Machine-learning estimates, not calculations

Within ML-predicted r2SCAN+rVV10, ScS (100) on AlB2 (0001) is found to have a work of separation of 2.72 J/m².